Values estimated by a neural network for known or invented materials.

* KPt₃AlO₈ [Cm, #8], aluminum antisite on the platinum site: ML-HSE06 (remark: further charges may be stable) transition level above valence band (0/-1) 0.61 eV
* MgSrSn2P4 [I-4], (100) surface: an ML model of the study of adsorption in HSE06+D4 (starting from r2SCAN's structures) adsorption energy of S by HSE06+D4 -1.30 eV
* LuTaS₄ [Pbcm, #57]: ML-r2SCAN+rVV10 predicted band gap 1.10 eV
* P2C [R-3m], (10-17) surface: ML-r²SCAN surface energy 0.32 J/m²
* BaNaAgO₂ [Pc, #7]: ML-r²SCAN electronic permittivity 4.18
* Y₃Sc₂Mg [P4/mmm, #123], scandium vacancy migration, path: the easiest: ML-r2SCAN on a learned potential's paths migration barrier 0.76 eV
* magnesium silicon nitride (MgSiN₂) [Pmc2₁, #26]: ML-r²SCAN hole mass 1.32 m_e
* Ba₂YSbO₆ [I4/m, #87]: ML-r2SCAN+U electron effective mass 0.45 electron masses
* Fe(110)/NdRhO₃(100) interface: ML-r2SCAN+rVV10 (remark: this method failed a lab check) work of separation 3.35 J/m²
* ZrNi₂Ga–Ga₂AsSb(001) interface: ML-r²SCAN interface energy 0.41 J/m²
* MgMn3CrO8 [Cmc21]: ML-r2SCAN+U and HSE06 static dielectric constant 11.0
* β-(AlₓGa₁₋ₓ)₂O₃ (x = 0.25)–β-Al₀.₅In₀.₂₅Ga₁.₂₅O₃ heterointerface, strained to β-Al₀.₂₅Ga₁.₇₅O₃ (−201): an ML model of a dielectric-dependent hybrid with spin–orbit coupling (remark: this method failed a lab check) hole barrier from the first layer into the second -0.19 eV
* lanthanum dysprosium oxide (LaDyO₃) [Pnma, #62], lanthanum vacancy migration, ion charge: 2, path: the easiest: ML-r2SCAN on a learned potential's paths migration barrier 3.18 eV
* crystalline Nb₃TaN₄ gate electrode on a-HfO₂: ML-r²SCAN (remark: a learned potential made the glass; this method failed a lab check) effective work function 3.96 eV
* bct indium, dilute limit of Sc doping: ML-r²SCAN heat of solution from its element -0.90 eV
* BaRh2Sb2 [P4/nmm]: ML-r2SCAN+rVV10 predicted band gap 0.00 eV